A fitted model's guesses (not first-principles results)

With ML-hybrid DFT (HSE06), we obtain for the (013) surface of C6H12Cl2SrSe2 (space group P-1) (from the bulk band edges) an ionization energy of 6.12 eV.